At the ML-r2SCAN+rVV10 level, the cubic Si(111)/orthorhombic TlF(100) interface (remark: this method failed a lab check) shows a work of separation of 0.57 J/m².